A fitted model's guesses for known or invented materials

Task: estimate the ML-r2SCAN result for YbLa2 (space group Fd-3m).
Answer: formation energy with spin-orbit coupling -0.1 eV/atom